Provenance: each value below was estimated by a machine-learned model emulating the named method, and none was calculated or measured. Some random noise has been added.

The short answer is that the estimated r2SCAN segregation energy (negative when the best interface site is more stable than a site inside the semiconductor) for a substitutional Te atom at the interface of Si(111) with an overlayer of W (remark: an idealized interface) is -1.8 eV.
Modelling the ErZn12/SiGe(110) interface with N at a site normally held by Si (remark: an idealized interface) with estimated r2SCAN, one finds that the dopant segregation energy is -2.1 eV.
The estimated r2SCAN interface segregation energy for Zn on the Si sublattice located at the Si(111)/Cr boundary (remark: an idealized interface) is -1.8 eV.
Density functional theory with estimated r2SCAN puts the interfacial segregation energy (energy at the preferred interface site, taking the semiconductor interior as zero) for an extra B atom between lattice sites at the Si(110) face beneath a layer of YB12 (relaxed from COD 2310102) (remark: an idealized interface) at -2.8 eV.
The estimated r2SCAN functional places the segregation energy per dopant atom for the vanadium interstitial at the buried interface of EuSi2 (ThSi2 type)-covered SiGe(001) (remark: an idealized interface) at -2.58 eV.
Evaluating the segregation energy (energy change on moving the dopant from inside the semiconductor to its most stable interface site) for amorphous Zr0.9Y0.1O1.95 on Si(001) with one Mo atom in an interstitial position at the interface (remark: an idealized interface; a learned potential made the glass) with estimated r2SCAN gives 0.01 eV.
At the estimated r2SCAN level, the interface segregation energy for substitutional Be on the Si site at the HfSn/Si(001) interface (remark: an idealized interface) is -2.13 eV.
We consider Zn on a host lattice site at the interface that Si(111) forms with PdGe (remark: an idealized interface), for which the estimated r2SCAN segregation energy per dopant atom is -2.15 eV.
The estimated r2SCAN result for the segregation energy (energy change on moving the dopant from inside the semiconductor to its most stable interface site) of interstitial Al at the interface of Si(001) with an overlayer of Er (remark: an idealized interface) is about -3.9 eV.
The short answer is that the estimated r2SCAN segregation energy (energy change on moving the dopant from inside the semiconductor to its most stable interface site) for an extra Cu atom between lattice sites at the amorphous Sc0.9Al0.1O1.5/Si(001) interface (remark: an idealized interface; a learned potential made the glass) is -0.5 eV.
